Approximate values from a learned model.

According to ML-r2SCAN with hybrid band edges, the a-Al0.9Ba0.1O1.45/InGaP2 interface (remark: a learned potential made the glass; this method failed a lab check) has an electron barrier height of 2.26 eV.
At the ML-r2SCAN with hybrid band edges level, the a-Ga2Hf2O7/SiGe interface (remark: a learned potential made the glass; this method failed a lab check) shows an electron barrier height of 1.13 eV.
At the ML-r2SCAN with hybrid band edges level, the a-Ga0.9In0.1O1.29N0.14/Si3Ge interface (remark: a learned potential made the glass; this method failed a lab check) shows an electron barrier height of -0.60 eV.
At the ML-r2SCAN with hybrid band edges level, amorphous Al0.9Zn0.1O0.88N0.38 on GaN (remark: a learned potential made the glass; this method failed a lab check) shows an electron barrier height of 1.71 eV.
At the ML-r2SCAN with hybrid band edges level, amorphous P0.6Al0.4O1.8N0.2 on GaN (remark: a learned potential made the glass; this method failed a lab check) shows an electron barrier height of 4.16 eV.
According to ML-r2SCAN with hybrid band edges, the a-La0.7Er0.3O1.5/GaN interface (remark: a learned potential made the glass; this method failed a lab check; 4f levels left out) has an electron barrier height of 1.61 eV.
At the ML-r2SCAN with hybrid band edges level, amorphous CaGeO3 on GaN (remark: a learned potential made the glass; this method failed a lab check) shows an electron barrier height of 1.27 eV.
According to ML-r2SCAN with hybrid band edges, the a-Nd2O3/Si interface (remark: a learned potential made the glass; this method failed a lab check; 4f levels left out) has an electron barrier height of 1.56 eV.
At the ML-r2SCAN with hybrid band edges level, the a-Sn0.8Be0.2O1.8/4H-SiC interface (remark: a learned potential made the glass; this method failed a lab check) shows an electron barrier height of -1.80 eV.
According to ML-r2SCAN with hybrid band edges, the a-Al0.5Ho0.5O0.91N0.39/3C-SiC interface (remark: a learned potential made the glass; this method failed a lab check; 4f levels left out) has an electron barrier height of 2.25 eV.
At the ML-r2SCAN with hybrid band edges level, the a-Hf0.7B0.3O1.59N0.18/4H-SiC interface (remark: a learned potential made the glass; this method failed a lab check) shows an electron barrier height of 1.00 eV.
At the ML-r2SCAN with hybrid band edges level, the a-Be0.5Lu0.5O0.76N0.33/4H-SiC interface (remark: a learned potential made the glass; this method failed a lab check) shows an electron barrier height of 0.37 eV.
According to ML-r2SCAN with hybrid band edges, amorphous Ti0.8Y0.2O1.9 on InAs (remark: a learned potential made the glass; this method failed a lab check) has an electron barrier height of 2.15 eV.
At the ML-r2SCAN with hybrid band edges level, the a-P0.6Ti0.4O1.03N0.44/Si interface (remark: a learned potential made the glass; this method failed a lab check) shows an electron barrier height of 1.01 eV.
According to ML-r2SCAN with hybrid band edges, the a-Al0.5Si0.5O1.07N0.46/GaN interface (remark: a learned potential made the glass; this method failed a lab check) has an electron barrier height of 2.92 eV.
At the ML-r2SCAN with hybrid band edges level, the a-Zn0.9Hf0.1O1.1/single-layer MoSe2 interface (remark: a learned potential made the glass; this method failed a lab check) shows an electron barrier height of 0.36 eV.